However they are worded, all statements below give machine-learned estimates of the named method's results, not calculations or measurements. Some random noise has been added.

The entry for monolayer MoTe2 containing a single Li adatom and the N-on-Mo substitution as nearest neighbours records the surrogate hybrid DFT (HSE06) pair stabilization energy (energy saved by combining two neutral defects into a neutral complex) as about 2.6 eV.
According to surrogate hybrid DFT (HSE06), the incremental interstitial binding energy for Na at an interstitial site trapped by a complex of one vacancy and one B on adjoining lattice sites in diamond-cubic Ge (Fd3̄m, cubic) (remark: all defects neutral) equals 2.4 eV.
For a single Ni interstitial in the interfacial region of Ni2Si (Co2Si type)/Ge(110) (remark: an idealized interface), the surrogate DFT (r2SCAN) interface segregation energy is about -1.57 eV.
Surrogate hybrid DFT (HSE06) | the In-Ru pair (In$_{\mathrm{Si}}$–Ru$_{\mathrm{Si}}$) in Si | E$_{bind}$ for neutral defects (energy cost of separating the pair) | 0.0 eV
The surrogate DFT (r2SCAN) prediction for the film-substrate work of separation (including relaxation, with the impurity remaining on the surface where it is more stable) of the TiN(001)/Ti-terminated TiB2(0001) (aluminium diboride structure) junction incorporating S impurities at 9.5e14 cm⁻² (remark: not checked against measurements) is about 1.1 J/m2.
Next is Ga on Si's site next to N on Si's site in diamond cubic Si (Fd-3m), where surrogate hybrid DFT (HSE06) puts the pair binding energy (neutral pair from neutral constituents, > 0 is attractive) at about 2.1 eV.
The predicted binding energy (positive means attraction) for neutral defects for a pair made of interstitial boron and gallium at the boron position (B_i–Ga_B) in zinc-blende BAs, using surrogate hybrid DFT (HSE06), is about 0.7 eV.
The surrogate r²SCAN+rVV10 data give the impurity-modified work of separation for TaSi2(11-21) (C40 structure) coated with CuZn(110), with S at a dose of 9.6e14 cm^-2 at the boundary (remark: this method has passed no lab check, and failed one on pairs that react) as 1.00 J/m2.
This section concerns a vacancy with two C and two N on neighbouring lattice sites in Si-I, whose full dissociation energy (cost of separating the cluster into a vacancy and individual dopants, all neutral) in surrogate hybrid DFT (HSE06) is 6.5 eV.
Turning to the tungsten–phosphorus complex (Wᵢ–P_C) in 4H-SiC (P6₃mc), the surrogate hybrid DFT (HSE06) binding energy Eb (neutral defects, energy cost of separating the pair) amounts to 1.56 eV.
Surrogate DFT (r2SCAN) predicts the interfacial work of separation (both surfaces relaxed, impurity retained by the one that binds it more strongly) for the interface between Re(0001) and La2SiO5(-101) (X1 oxyorthosilicate structure) containing an amount of C equivalent to 0.18 ML (remark: not checked against measurements) to be 1.0 J/m2.
Question: For the boron-chlorine pair (B_i–Cl_N) in h-boron nitride (P63/mmc, #194), what is the binding energy of the complex (energy cost of separating the pair) for neutral defects in surrogate hybrid DFT (HSE06)? Answer: 5.35 eV.
With surrogate hybrid DFT (HSE06), the pair binding energy (neutral pair from neutral constituents, positive = bound) for the carbon-manganese pair (C_i–Mn_i) in C-type Y2O3 is 4.96 eV.
Surrogate hybrid DFT (HSE06) puts the interstitial trapping energy for a single Bi3V defect in silicon-I after capturing the H interstitial (remark: all defects neutral) at 2.5 eV.
Question: For an extra Au atom between lattice sites at the Re/Si(111) interface (remark: an idealized interface), what is the segregation energy (dopant energy at the best interface site minus that inside the semiconductor) in surrogate DFT (r2SCAN)? Answer: about -1.42 eV.
